Machine-learning estimates, not calculations

[ML-r2SCAN+rVV10] I4/mcm CuAl2(110) on Immm V3B4(112): work of separation = 3.04 J/m²
[ML-r2SCAN+rVV10] film of titanium (0001) on lead(II) oxide (001) (litharge type) (remark: this method failed a lab check: a work of adhesion's change between two substrates): work of separation = 0.89 J/m²
[ML-r2SCAN+rVV10] P4/mmm NbIr(100) on P63/mmc Ti2AlN(0001): work of separation = 5.72 J/m²
[ML-r2SCAN+rVV10] cubic copper(I) iodide (100) with a sodium (110) overlayer (remark: this method failed a lab check: work of separation): work of separation = 0.38 J/m²
[ML-r2SCAN+rVV10] tantalum monoboride (111) with a platinum (110) overlayer: work of separation = 4.99 J/m²
[ML-r2SCAN+rVV10] Ge2As2Te5 (0001) with a Ti3Se4 (11-20) overlayer (remark: this method failed a lab check: work of separation): work of separation = 0.19 J/m²
[ML-r2SCAN+rVV10] gadolinium antimonide (100) with a TiRe (100) overlayer: work of separation = 3.33 J/m²
[ML-r2SCAN+rVV10] Cmc21 ZrGeTe4(010) on Pnma Sr2Sn(001): work of separation = 0.96 J/m²
[ML-r2SCAN+rVV10] silver indium selenide (101) with a TmIn3 (100) overlayer (remark: this method failed a lab check: work of separation): work of separation = 1.39 J/m²
[ML-r2SCAN+rVV10] Ho2O2Se (0001) with a calcium uranate (01-12) overlayer: work of separation = 1.65 J/m²
[ML-r2SCAN+rVV10] Imm2 Cu2GeTe3(101) on P63mc PbI2(0001) [4H polytype] (remark: this method failed a lab check: work of separation): work of separation = 0.22 J/m²
[ML-r2SCAN+rVV10] Sr3BiN (110) with a titanium monoselenide (10-10) overlayer (remark: this method failed a lab check: work of separation): work of separation = 0.6 J/m²
[ML-r2SCAN+rVV10] lithium fluoride (100) with a CZTSe (100) overlayer: work of separation = 0.11 J/m²
[ML-r2SCAN+rVV10] Pm-3n W(100) on P4/mbm Hf3Ge2(100): work of separation = 4.85 J/m²
[ML-r2SCAN+rVV10] t-HfO2 (101) with a titanium dioxide (110) (P42/mnm) overlayer: work of separation = 1.76 J/m²
[ML-r2SCAN+rVV10] niobium diarsenide (10-1) with a NbRu (101) overlayer: work of separation = 2.69 J/m²
[ML-r2SCAN+rVV10] Cmcm Ta3N5(110) on R-3 ZnSnF6(01-12): work of separation = 0.94 J/m²
[ML-r2SCAN+rVV10] t-ZrO2 (100) with a LuMg (111) overlayer (remark: this method failed a lab check: work of separation): work of separation = 1.97 J/m²
[ML-r2SCAN+rVV10] TbZn (110) with a scandium monosulfide (100) overlayer: work of separation = 1.45 J/m²
[ML-r2SCAN+rVV10] cubic germanium telluride (100) with a Cu2ZnSiTe4 (001) overlayer: work of separation = 0.59 J/m²
[ML-r2SCAN+rVV10] cadmium diarsenide (110) with a copper dialuminide (211) overlayer (remark: this method failed a lab check: work of separation): work of separation = 1.18 J/m²
[ML-r2SCAN+rVV10] magnesium titanate (10-14) with a niobium monoxide (110) overlayer (remark: this method failed a lab check: work of separation): work of separation = 1.63 J/m²
[ML-r2SCAN+rVV10] sodium sulfide (111) with a NbPd3 (001) overlayer (remark: this method failed a lab check: work of separation): work of separation = 0.87 J/m²
[ML-r2SCAN+rVV10] Si2CN4 (100) with a barium hydride iodide (001) overlayer: work of separation = 0.29 J/m²